ML estimates for known or invented materials (not first-principles results).

CaAl2Se4 in Cm, no. 8 was studied in ML-r²SCAN with spin–orbit coupling, where its magnitude of the conduction-band spin splitting equals 0.1 meV.